Surrogate-model predictions

formula	method	remark	work of separation [J/m²]
Ca(001) in contact with MgF2(101)	ML-r²SCAN+rVV10	this method failed a lab check: a work of adhesion's change between two substrates	0.6
Ni(001) in contact with VSi-terminated V3Si(001)	ML-r²SCAN+rVV10	this method has passed no lab check, and failed one on pairs that react	4.9